## PrNiSb [F-43m]
ML-r²SCAN results
electronic dielectric permittivity εel (r2SCAN meta-GGA): 18

## Mg3V3O8F4 [Pnnm]
ML-r²SCAN+U and HSE06 results
high-frequency relative permittivity: 3.3

## MgIn2SiN4 [Pmn21, #31]
ML-r²SCAN results
electronic dielectric permittivity εel (r2SCAN meta-GGA): 5.3

## BONH2 [P212121]
ML-r²SCAN results
electronic dielectric permittivity εel (r2SCAN meta-GGA): 2.9

## K2Ti3O7 [P21/m, #11]
ML-PBEsol+U results
high-frequency relative permittivity: 4.2

## LaTiNbO6 [Pna21]
ML-r²SCAN results
high-frequency relative permittivity: 5.4

## AgRbGa2Te4 [I-4]
ML-r²SCAN results
electronic dielectric permittivity εel (r2SCAN meta-GGA): 7.8

## C5H9O4PS [Pna21, #33]
ML-r²SCAN results
high-frequency relative permittivity: 2.6

## Rb2ZrO3 (rubidium metazirconate) [Cmce, #64]
ML-r²SCAN results
high-frequency relative permittivity: 2.9

## MgCrP2O7 [C2, #5]
ML-HSE06 results
high-frequency relative permittivity: 2.8

## Zn8(NH2)3(ClH)2F11 [P1]
ML-r²SCAN results
electronic dielectric permittivity εel (r2SCAN meta-GGA): 2.3

## Ba2Al2O5 [Imma, #74]
ML-r²SCAN+U and HSE06 results
high-frequency relative permittivity: 3.4

## Zn2In2HgSeO5 [P1, #1]
ML-r²SCAN and r²SCAN+rVV10 results
high-frequency relative permittivity: 5.8

## Gd2Si4CN6 [P21/c, #14]
ML-HSE06 results
high-frequency relative permittivity: 5.2

## CaZnOS (calcium zinc oxysulfide) [P63mc, #186]
ML-HSE06 results
high-frequency relative permittivity: 4.3

## K4Li6Si3Ge2F30 [P-1, #2]
ML-HSE06 results
high-frequency relative permittivity: 1.9

## Mg2Cd2Te3Se [C2, #5]
ML-r²SCAN and r²SCAN+rVV10 results
high-frequency relative permittivity: 5.9

## BiCoMn2O6 [Pbcm, #57]
ML-HSE06 results
high-frequency relative permittivity: 6.5

## BiSCl [Pnma]
ML-HSE06 results
high-frequency relative permittivity: 6.8

## ScGe10B3Se8S8 [P21, #4]
ML-r²SCAN and r²SCAN+rVV10 results
high-frequency relative permittivity: 8

## Ni2VO3(PO4) [Cm, #8]
ML-r²SCAN+U and HSE06 results
high-frequency relative permittivity: 3.9

## HgCrO4 (mercury(II) chromate) [C2/m, #12]
ML-r²SCAN results
electronic dielectric permittivity εel (r2SCAN meta-GGA): 4.3

## Ce2YPaO8 [I-4m2, #119]
ML-HSE06 results
high-frequency relative permittivity: 5.3

## SrLa2ScCd2Ag3Te9 [P21, #4]
ML-r²SCAN results
electronic dielectric permittivity εel (r2SCAN meta-GGA): 9